Estimated by a model fitted to DFT

{"compound": "wurtzite GaN", "space_group": "No. 186", "system": "Co(i)-Mn(Ga) associate", "method": "estimated hybrid DFT (HSE06)", "binding energy (positive if they attract) (between neutral defects) [eV]": 2.57}